Formula & Functional & Remark & Estimated Tauc gap [eV] \\
\hline
non-crystalline Ta–Si–Bi–O (19.8 at.% Ta, 5.9 at.% Si, 5.3 at.% Bi and 69.1 at.% O) & ML-r2SCAN with HSE06's shift & a learned potential made the glass; this method failed a lab check & 4.57 \\